Pd6TiLa (P4/mmm) was studied in ML-r²SCAN, where its θD equals 315 K.